Estimates from a network trained on simulations for known or invented materials (not calculations).

* SrMnZnF6 (space group P-31c, No. 163): ML-r2SCAN+U shifted to the HSE06 gap νd 81
* Fe4Y3BiO12 (space group Pm, No. 6): ML-r2SCAN+U shifted to the HSE06 gap νd 14.7
* Mn7Si3SnW3O22 (space group R3, No. 146): ML-r2SCAN+U shifted to the HSE06 gap νd 13.1
* Si17H11NZn (space group P-1, No. 2): ML-r2SCAN+rVV10 shifted to the HSE06 gap νd 7.5
* LuHfRhO5 (space group P-1): ML-r2SCAN shifted to the HSE06 gap νd 19.0
* C14H20Br3AuSr2 (space group C2/c): ML-r2SCAN+rVV10 shifted to the HSE06 gap νd 26.0
* ErReH2Cl8 (space group P-1): ML-r2SCAN+rVV10 shifted to the HSE06 gap νd 11.9
* HfWMoO8 (space group R3): ML-r2SCAN shifted to the HSE06 gap νd 24.7